Machine-learning estimates for materials that may not exist.

According to ML-r2SCAN+rVV10 with HSE06 band edges, hexagonal Cr₂AlC(0001) on top of orthorhombic PbCl₂(101), fit 2 (remark: this method failed a lab check) has an electron Schottky barrier of 1.21 eV.